| crystal | space group | system | theory | result |
|---|---|---|---|---|
| VRb2SbSe2S3 | #40 | (120) face | an ML model of the study of adsorption in HSE06+D4 (starting from r2SCAN+rVV10's structures) | HSE06+D4 adsorption energy of hydrogen -0.3 eV |
| Zn3NiSr3 | #12 | (20-1) face | ML-RPBE | OH adsorption energy (RPBE) -1.8 eV |
| WHfO4 | #14 | (10-1) face | ML-r2SCAN | DFT-r2SCAN H2O adsorption energy -1.4 eV |
| Al2Ba3O6 | #167 | (01-12) face | an ML model of the study of adsorption in HSE06 (starting from r2SCAN's structures) | ΔE_H* (HSE06) 0.0 eV |
| ordered BeTe0.5Se0.5 | #26 | (010) face | an ML model of the study of adsorption in HSE06 (starting from r2SCAN+rVV10's structures) | ΔE_S* (HSE06) 0.5 eV |
| Rh8Ti33P30 | P-1 | (001) surface | an ML model of the study of adsorption in HSE06 (starting from r2SCAN's structures) | ΔE_H* (HSE06) -0.6 eV |
| rubidium thiocyanate (RbSCN) | #57 | (112) face | an ML model of the study of adsorption in HSE06 (starting from r2SCAN's structures) | ΔE_H* (HSE06) 1.4 eV |
| Ni2SmGe2 | #139 | (001) face | ML-RPBE | RPBE-calculated hydrogen adsorption energy ΔE_H* -0.1 eV |
| Ag2SrGe2 | #139 | (112) face | ML-RPBE | CO adsorption energy (RPBE) -0.3 eV |
| Zn3Cu2Pd2Si | #123 | (201) face | ML-RPBE | COOH adsorption energy (RPBE) -0.3 eV |
| zirconium cobalt (ZrCo) | #221 | (100) face | ML-RPBE | RPBE-calculated hydrogen adsorption energy ΔE_H* -0.7 eV |
| Th4V3N | R-3m | (01-18) surface | an ML model of the study of adsorption in HSE06+D4 (starting from r2SCAN's structures) | H2O adsorption energy (HSE06+D4) -0.9 eV |